Surrogate-model predictions

When Br substituting for N paired with a Lu_Ga substitution in hexagonal GaN is calculated with ML-estimated HSE06, the binding energy of the complex formed via Br_N(0) + Lu_Ga(0) → Br_N–Lu_Ga(0) is 0.13 eV.

We ran surrogate HSE06 on a complex of a Mn_Zr substitution and a Zr vacancy in m-ZrO2 and found that its binding energy (attraction positive) for Mn_Zr(-2) + v_Zr(-4) → Mn_Zr–v_Zr(-6) is -1.3 eV.

When a Co interstitial beside substitutional Na on the Ge sublattice in quartz-type GeO2 is calculated with ML-HSE06, the charge-conserving binding energy for Na_Ge(0) + Co_i(+2) → Na_Ge–Co_i(+2) is 1.96 eV.

We ran estimated HSE06 on Sn substituting for In and Zr substituting for In side by side in InGaZnO4 in P2/m (an ordered alloy) and found that its charge-neutral pair binding energy is -0.27 eV.

We ran ML-predicted HSE06 on the nearest-neighbour pair of a single Be atom replacing Ga and a single Mn interstitial in β-Ga2O3 in C2/m and found that its binding energy of the pair in charge state +2 is 2.38 eV.

When substitutional N on the O site directly beside an interstitial Be atom in wurtzite ZnO in P63mc is calculated with ML-estimated HSE06, the fixed-charge binding energy for N_O(-1) + Be_i(+2) → N_O–Be_i(+1) is 1.8 eV.

When the Li_Si-Zr_Si pair in α-quartz SiO2 is calculated with estimated HSE06, the neutral binding energy is 1.69 eV.

We ran ML-HSE06 on Mn on Si's site next to Zn on Ge's site in zinc-blende SiGe in F-43m (an ordered alloy) and found that its binding energy with pair and constituents neutral is 1.26 eV.

When substitutional Mn on the La sublattice paired with N on the O site in rhombohedral LaAlO3 is calculated with ML-predicted HSE06, the binding energy, neutral complex from neutral partners is 0.73 eV.

When an extra, interstitial Li atom beside Br on the P site in 3C-GaP is calculated with estimated HSE06, the binding energy for E_F pinned at mid-gap is -0.73 eV.

When the complex formed by the Li interstitial and the vanadium interstitial in zincblende BN is calculated with ML-predicted hybrid DFT (HSE06), the E_bind (neutral pair from neutral constituents, positive means attraction) is 2.84 eV.

When interstitial C beside substitutional O on the Si sublattice in Si-I is calculated with estimated HSE06, the binding energy (positive if they attract) (O_Si(0) + C_i(0) → O_Si–C_i(0)) is 3.1 eV.

We ran ML-predicted HSE06 on the Sn_Hf substitutional defect directly beside one Li atom in an interstitial position in HfO2 in Pca21 and found that its binding energy of the complex formed via Sn_Hf(-2) + Li_i(+1) → Sn_Hf–Li_i(-1) is 0.73 eV.

We ran ML-HSE06 on the 1NN complex of the Cr interstitial with substitutional F on the S site in molybdenite (MoS2) in P63/mmc and found that its binding energy (positive if they attract) (F_S(0) + Cr_i(+2) → F_S–Cr_i(+2)) is 0.32 eV.

We ran ML-estimated HSE06 on O at a C site paired with interstitial C in diamond (C) and found that its binding energy at E_F = the conduction band's bottom is 4.66 eV.

When substitutional Ga on the O sublattice paired with Ta in place of one Sc atom in cubic Sc2O3 in Ia-3 is calculated with ML-predicted HSE06, the binding energy at E_F = the conduction band's bottom is 1.25 eV.